Throughout this document, values are a machine-learned model's estimates of what the named functional would produce, not calculations or measurements. Some random noise has been added.

What does surrogate r²SCAN give for the best-site segregation energy of one As atom in place of a host Ge atom at the buried interface of TaGe<sub>2</sub>-covered Ge (110) (remark: an idealized interface)? about -1.4 eV.
The short answer is that the surrogate r²SCAN dopant segregation energy for the C_Si substitutional defect placed at the Os-on-Si (110) interface (remark: an idealized interface) is about -0.55 eV.
When Au at an interstitial site at the plane of contact between BeAu and Si (001) (remark: an idealized interface) is treated with surrogate r²SCAN, the best-site segregation energy (interface minus semiconductor interior) is -2.7 eV.
If you need the segregation energy (minimum dopant energy over interface sites minus its energy within the semiconductor) for the Zr interstitial at an interface site in the a-Al<sub>2</sub>Hf<sub>2</sub>O<sub>7</sub>/Si (001) stack (remark: an idealized interface; a learned potential made the glass), surrogate r²SCAN gives -2.0 eV.
[surrogate r²SCAN] The segregation energy per dopant atom for a single Zn atom replacing Si in the interfacial region of Mo<sub>3</sub>Ge/Si (110) (remark: an idealized interface) is -1.8 eV.
For S occupying one Si site at the interface of Si (001) with an overlayer of Hf<sub>3</sub>Si<sub>2</sub> (remark: an idealized interface), the segregation energy (final minus initial energy as the dopant leaves the semiconductor interior for the best interface site) expected from surrogate r²SCAN is -2.8 eV.
The predicted interfacial dopant segregation energy for an interstitial C atom at the Ge (001) face beneath a layer of LaSi<sub>2</sub> (remark: an idealized interface), using surrogate r²SCAN, is about -2.47 eV.
Here the segregation energy per dopant atom for LuSi on SiGe (001) with the Ru interstitial at the interface (remark: an idealized interface) is given by surrogate r²SCAN as about -1.65 eV.
System: an interface between YPb<sub>2</sub> (relaxed from COD 1523371) and Si (111) containing one Al atom in an interstitial position (remark: an idealized interface); functional: surrogate r²SCAN; segregation energy (minimum dopant energy over interface sites minus its energy within the semiconductor): -2.5 eV.
System: one N atom in place of a host Ge atom at the Ge (001) face beneath a layer of NiSi (remark: an idealized interface); functional: surrogate r²SCAN; minimum segregation energy (interface minus semiconductor interior, at the most favourable site): -1.6 eV.
For the energy of segregation (dopant at the optimal interface site minus dopant in the semiconductor) for S substituting for Si at the interface that Si (001) forms with Ti<sub>5</sub>Sn<sub>3</sub> (remark: an idealized interface), the surrogate r²SCAN value is -3.3 eV.
With the surrogate r²SCAN functional, the interface segregation energy for a single Al interstitial in the interfacial region of Zr<sub>2</sub>Si (relaxed from COD 2310931)/Ge (111) (remark: an idealized interface) works out to -3.5 eV.
Within surrogate r²SCAN, the bulk-to-interface transfer energy (dopant energy at the best interface site minus that in the semiconductor) for an extra Ag atom between lattice sites at the buried interface of CuAl<sub>2</sub>-covered Si (001) (remark: an idealized interface) comes to -2.3 eV.
What does surrogate r²SCAN give for the interfacial segregation energy (energy at the preferred interface site, taking the semiconductor interior as zero) of the ErGa<sub>3</sub> (relaxed from COD 1525486)/Ge (001) interface with the Sn_Ge substitutional defect (remark: an idealized interface)? 0.03 eV.
The segregation energy (minimum dopant energy over interface sites minus its energy within the semiconductor) for interstitial Ru at the plane of contact between NiSb and Si (001) (remark: an idealized interface), according to surrogate r²SCAN, is -2.8 eV.
The surrogate r²SCAN data give the minimum segregation energy (interface minus semiconductor interior, at the most favourable site) for one N atom in an interstitial position where ScPd<sub>2</sub>Ga meets Ge (001) (remark: an idealized interface) as -2.85 eV.
